Predictions of a model fitted to DFT for real and hypothetical materials (not calculations):

Ba7W4O19 (C2/m) | ML-DFT (r2SCAN) (remark: without LO-TO splitting) | highest-frequency Γ mode without LO–TO splitting 877 cm-1
monoclinic InLiCsF5 (#15) | ML-DFT (r2SCAN) | me* 0.65 m_0
monoclinic FeSc2Y (#11) | ML-DFT (r2SCAN) | plasma energy 1.73 eV
rhombohedral TiYN2 (#166), (10-14) face | ML-RPBE | adsorption energy of atomic hydrogen at the GGA-RPBE level 0.02 eV
InAs–In0.5625Ga0.4375As0.3125P0.6875 heterointerface, strained to In0.375Ga0.625As (001) | ML-HSE06 with spin–orbit coupling (remark: this method failed a lab check) | Ev(InAs) - Ev(In0.5625Ga0.4375As0.3125P0.6875) 0.44 eV
orthorhombic IrPSe (#61), substitutional F impurity at the Se site | ML-DD-RSH-CAM (remark: further charges may be stable) | (0/+) charge transition level above the VBM 1.38 eV
orthorhombic Ti2Al2Pb2O9 (#60) | ML-hybrid DFT (HSE06) | predicted band gap 3.81 eV
Re(0001)–SiO2(111) (α-cristobalite type) interface | ML-r²SCAN+rVV10 with HSE06 band edges | electron Schottky barrier 4.54 eV
Al(111) on Si2N2O(010) (sinoite structure) | ML-r²SCAN+rVV10 (remark: this method failed a lab check) | work of separation 1.92 J/m2
a-Si-Al-B-O (cation ratio Si:Al:B = 58:25:17) | ML-r²SCAN+rVV10 (remark: a learned potential made the glass) | Young's modulus 65 GPa
GaN(0001) with a VPt3 overlayer | ML-r²SCAN with HSE06 band edges (remark: this method failed a lab check) | electron Schottky barrier 1.22 eV
rhombohedral V10Ti3O16 (#166) | ML-r²SCAN+U | rigidity modulus 79 GPa
monoclinic Ti2ZrBa3Si3O15 (#15), (110) face | ML-DFT (r2SCAN) | valence band maximum below the vacuum level 6.15 eV
orthorhombic In5Ru6Mo (#65) | ML-DFT (r2SCAN) | rigidity modulus 87 GPa
orthorhombic InCuFrF6 (#74), (001) face, from the bulk band edges | ML-DFT (r2SCAN) | valence band maximum below the vacuum level 5.93 eV
Ag2HgGeTe3S (Cm), (20-1) surface | ML-r²SCAN+rVV10 | γ_surf 0.39 J/m2
triclinic C22H12ScO8 (#2) | ML-r²SCAN+rVV10 | formation energy -0.48 eV/atom
monoclinic BaTe3O7 (#14) | ML-PBEsol+U (remark: without LO-TO splitting) | highest-frequency Γ mode without LO–TO splitting 777 cm-1
tetragonal SnNiYSe (#129) | ML-hybrid DFT (HSE06) | predicted band gap 0.00 eV
monoclinic Au12Ga3ZnMn5 (#3) | ML-DFT (r2SCAN) | formation energy -0.23 eV/atom
Ga(010)–rutile-structured MgF2(101) interface | ML-r²SCAN+rVV10 (remark: this method failed a lab check) | work of separation 0.37 J/m2
CaCoC2 (Amm2), C and Co on each other's sites, charge: 0 | ML-DFT (r2SCAN) | formation energy of a close antisite pair 3.22 eV
film of Mo2C(010) (Pbcn) on BaAgP(0001) (P63/mmc) | ML-r²SCAN+rVV10 with HSE06 band edges (remark: this method failed a lab check) | electron Schottky barrier 0.74 eV
CdV deposited on amorphous HfO2 | ML-DFT (r2SCAN) (remark: a learned potential made the glass) | ideal work of separation with unrelaxed surfaces 0.93 J/m2
VSi2 on InAs(110) | ML-DFT (r2SCAN) | interface energy 1.66 J/m2
amorphous La67Nb33 oxide | ML-r²SCAN+rVV10 (remark: a learned potential made the glass) | Young's modulus 79 GPa
orthorhombic Pd5Zn9YLa4 (#63) | ML-DFT (r2SCAN) | plasma energy 2.95 eV
orthorhombic PdSiSe3 (#65), (010) face, from the bulk band edges | ML-hybrid DFT (HSE06) | valence band maximum below the vacuum level 6.10 eV
monoclinic ZrSeO3 (#11) | ML-hybrid DFT (HSE06) | high-frequency dielectric constant 4.31
LuGaF6 (Fm-3m) | ML-hybrid DFT (HSE06) | predicted band gap 8.95 eV
a-La-Ti-Sc-O (cation ratio La:Ti:Sc = 44:30:26) | ML-r²SCAN+rVV10 (remark: a learned potential made the glass) | energy of formation ΔEf -3.67 eV/atom
Ti2AlC(0001) (P63/mmc)/HfGeO4(001) (I41/a) | ML-r²SCAN+rVV10 (remark: this method failed a lab check) | work of separation 3.80 J/m2